Values estimated by a neural network for known or invented materials (not calculations):

Calculations on Ge(001) contacted by Ta3Au with ML-r²SCAN with HSE06 band edges (remark: this method failed a lab check) yield an electron Schottky barrier of 0.5 eV. With ML-r²SCAN with HSE06 band edges, we obtain for diamond(110) contacted by Co2Si (remark: this method failed a lab check) an electron Schottky barrier of 4.3 eV. Calculations on Nb3Au on Ge(110) with ML-r²SCAN with HSE06 band edges (remark: this method failed a lab check) yield an electron Schottky barrier of 0.5 eV. With ML-r²SCAN with HSE06 band edges, we obtain for 3C-SiC(001) contacted by NiGa (remark: this method failed a lab check) an electron Schottky barrier of 0.7 eV.